Formula, Symmetry, Theory, Result
barium scandium bismuth arsenide Ba2Sc2Bi2As, "I4/mmm, No. 139", ML-r2SCAN+rVV10, plasma frequency 2.0 eV
intermetallic Na3Sm4Dy2Rh6, "Amm2, No. 38", ML-r²SCAN, plasma frequency 2.7 eV
intermetallic Zr13In3, "Amm2, No. 38", ML-r²SCAN, plasma frequency 2.3 eV
intermetallic CaCu2Fe2, "Fmm2, No. 42", ML-r²SCAN, plasma frequency 3.4 eV
titanium manganese aluminum carbide Ti4Mn2Al3C3, "C2/c, No. 15", ML-r²SCAN, plasma frequency 2.1 eV
Sr4PtRh2Au, Amm2, ML-r²SCAN, plasma frequency 2.5 eV
intermetallic Mg4Pd2IrAu, "R-3m, No. 166", ML-r²SCAN, plasma frequency 5.9 eV
intermetallic FeIr5, "P4/m, No. 83", ML-r²SCAN, plasma frequency 4.4 eV
chromium manganese ruthenium nitride Cr2MnRuN, "P4/mmm, No. 123", ML-r²SCAN, plasma frequency 4.1 eV
intermetallic SrCaPd2Al4, "Amm2, No. 38", ML-r²SCAN, plasma frequency 4.4 eV
La4Co2In5, P2/m, ML-r²SCAN, plasma frequency 2.8 eV
intermetallic Sc4IrAl3, "P-31m, No. 162", ML-r²SCAN, plasma frequency 2.9 eV
Mn2Zn5Co10Pd2, Fmmm, ML-r²SCAN, plasma frequency 4.6 eV
Ti4C3S, "P6_3/mmc, No. 194", ML-r²SCAN, plasma frequency 2.2 eV
intermetallic YNi9Zn2, "P4/mmm, No. 123", ML-r²SCAN, plasma frequency 3.5 eV
intermetallic FeMoTc2, "Fm-3m, No. 225", "ML-r2SCAN, from the Fermi surface", mean plasma frequency 5.3 eV